Estimates, from a fitted model

# ML-estimated room-temperature thermal conductivity [W m⁻¹ K⁻¹]; ML-estimated enthalpy of formation [eV atom⁻¹]; ML-estimated bulk modulus [GPa]
AlS₃Y (R3̄c) 1.86 -1.87 80
Mg2Ge0.7Si0.3 3.88 -0.33 54
Li5Ga3SeS6 2.84 -1.25 42.7
ZnS₀.₇₄Te₀.₂₆ 5.6 -0.91 72
ErP12Fe4 7.7 -0.56 154
AsRbSe₃Zn (P2₁/c) 0.71 -0.74 18.8
VS3 3.78 -0.83 42.7
AlAs₄SbTe₆ 0.76 -0.18 39.0